## Tb/Ga2AsSb(001) interface
ML-DFT-r2SCAN results
γ_int: -3.40 J m-2

## 1:2 ordered perovskite Ba3MgNb2O9(11-20)/HfO2(010) [Pbca] heterointerface
ML-r2SCAN+rVV10 with HSE06 band edges results
Ev(Ba3MgNb2O9) - Ev(HfO2): 0.34 eV

## amorphous 95.8ZrO2-4.2Sc2O3 (mol%)
ML-r2SCAN with HSE06's shift results
remark: a learned potential made the glass; this method failed a lab check
estimated Tauc gap: 5.08 eV

## BiLi2O4Sb (P4mm)
ML-DFT-r2SCAN results
static dielectric constant κ: 15.5